At the ML-DFT-r2SCAN level, the (001) facet of Y5RuIn6 (space group No. 71) shows a direction-averaged surface stress (tensile positive) of 1.10 N/m.
At the ML-DFT-r2SCAN level, the (130) surface of Ti3SiAs (space group Cmcm) shows a direction-averaged surface stress (tensile positive) of 2.14 N/m.
According to ML-DFT-r2SCAN, the (0001) surface of Y5In3Al (space group P63/mcm) has a direction-averaged surface stress (tensile positive) of 0.39 N/m.
At the ML-DFT-r2SCAN level, the (001) surface of Zr6VO (space group P-1) shows a direction-averaged surface stress (tensile positive) of 1.26 N/m.
At the ML-r2SCAN+rVV10 level, the (010) surface of PdGeSeS2 (space group C2/m) shows a direction-averaged surface stress (tensile positive) of 0.05 N/m.
At the ML-r2SCAN+rVV10 level, the (110) facet of Zn2Mg2As2O (space group No. 139) shows a direction-averaged surface stress (tensile positive) of 0.77 N/m.
According to ML-DFT-r2SCAN, the (101) surface of ZrOSn2 (space group P4/nmm) has a direction-averaged surface stress (tensile positive) of 1.44 N/m.
According to ML-r2SCAN+U, the (101) facet of CaNiAs2O7 (space group No. 2) has a direction-averaged surface stress (tensile positive) of 0.46 N/m.
At the ML-r2SCAN+rVV10 level, the (110) facet of GaSe3 (space group No. 40) shows a direction-averaged surface stress (tensile positive) of 0.08 N/m.
At the ML-DFT-r2SCAN level, the (001) facet of Sb2CaS4 (space group No. 12) shows a direction-averaged surface stress (tensile positive) of 0.14 N/m.
According to ML-r2SCAN+U+rVV10, the (001) facet of K2WCl6 (space group No. 12) has a direction-averaged surface stress (tensile positive) of 0.00 N/m.
According to ML-DFT-r2SCAN, the (010) surface of Li13Ga6Sb3P3 (space group Fmm2) has a direction-averaged surface stress (tensile positive) of 0.43 N/m.
According to ML-DFT-r2SCAN, the (101) facet of Au2As (space group No. 139) has a direction-averaged surface stress (tensile positive) of 0.37 N/m.
At the ML-r2SCAN+rVV10 level, the (110) facet of Cu3MgO (space group No. 221) shows a direction-averaged surface stress (tensile positive) of 1.17 N/m.
At the ML-DFT-r2SCAN level, the (11-2) facet of YLaInSe2S (space group No. 2) shows a direction-averaged surface stress (tensile positive) of 0.66 N/m.
According to ML-DFT-r2SCAN, the (11-1) facet of CuUO4 (space group No. 13) has a direction-averaged surface stress (tensile positive) of 1.07 N/m.